1. NaHgSbSe3 (space group C2/c, no. 15): ML-r²SCAN bulk modulus 20.2 GPa
2. Rh(111)/corundum-structured In2O3(11−20) interface: ML-r2SCAN+rVV10 (remark: this method failed a lab check) work of separation 1.91 J/m²
3. cubic SrS(100) deposited on CaFe2O4-type SrY2O4(100): ML-r2SCAN+rVV10 (remark: this method failed a lab check) work of separation 0.70 J/m²
4. Y2Pd6Sb3 (space group P-62m, no. 189): ML-r²SCAN predicted band gap 0.00 eV
5. TlScO2 (space group Pmmn, no. 59), thallium antisite on the scandium site: ML-HSE06 (remark: further charges may be stable) transition level above valence band (+1/0) 0.13 eV
6. RbSrNbO4 (space group P212121, no. 19): ML-HSE06 predicted band gap 5.97 eV
7. glassy Ge26Te29S45: ML-r2SCAN+rVV10 (remark: a learned potential made the glass) Young's modulus 17.0 GPa
8. fcc Rh(110)/tetragonal BaMoO4(001) Schottky contact: ML-r2SCAN+rVV10 with HSE06 band edges (remark: this method failed a lab check) electron barrier 1.35 eV
9. cubic CdSe(100) deposited on tetragonal YPO4(100): ML-r2SCAN+rVV10 (remark: this method failed a lab check) work of separation 0.51 J/m²
10. glassy (Ga2O3)0.4(La2O3)0.32(Nb2O5)0.15(Bi2O3)0.13: ML-r2SCAN+rVV10 (remark: a learned potential made the glass) formation energy -2.66 eV/atom
11. amorphous Ge18Sb6Te49Se27: ML-r2SCAN+rVV10 (remark: a learned potential made the glass) formation energy -0.03 eV/atom
12. MnScZr2S6 (space group R3): ML-r²SCAN bulk modulus 81 GPa
13. a-Sc2Si2O7/monolayer WSe2 interface: ML-r2SCAN with hybrid band edges (remark: a learned potential made the glass; this method failed a lab check) electron barrier 1.81 eV
14. Ta5Ge3 (space group P63/mcm), (21-30) surface: ML-r²SCAN work function 4.49 eV
15. Ti12AlC2N3 (space group P-43m, no. 215): ML-r²SCAN plasma frequency 2.09 eV
16. Pd3P2S8 (space group P-3m1, no. 164), fluorine-on-sulfur substitution: ML-r2SCAN+rVV10 with HSE06 band edges (remark: further charges may be stable) transition level above valence band (+1/0) 1.87 eV
17. amorphous Si4Se96: ML-r2SCAN with HSE06's shift (remark: a learned potential made the glass; this method failed a lab check) predicted Tauc gap 1.50 eV
18. CaSb4Te7 (space group Cm, no. 8): ML-r²SCAN electron effective mass 0.221 electron masses
19. Ca9TeC9Se2 (space group P-1), (01-1) surface: ML-r2SCAN+rVV10 ionization energy 3.59 eV
20. I-42d AgAlSe2(103) on Pmc21 InGaN2(100) [wurtzite (11-20)]: ML-r2SCAN+rVV10 (remark: this method failed a lab check) work of separation 1.33 J/m²
21. rhombohedral Bi3Se4(0001)/cubic BAs(100) Schottky contact: ML-r2SCAN+rVV10 with HSE06 band edges (remark: this method failed a lab check) electron barrier 1.44 eV
22. amorphous Ta83Nb17 oxide: ML-r2SCAN with HSE06's shift (remark: a learned potential made the glass; this method failed a lab check) predicted Tauc gap 4.46 eV
23. fluorite CaF2(111) deposited on cubic TiPtSn(100): ML-r2SCAN+rVV10 with HSE06 band edges valence offset (film less substrate) -5.91 eV
24. glassy Ga18Ge15Te44Se23: ML-r2SCAN+rVV10 (remark: a learned potential made the glass) density 5.14 g/cm³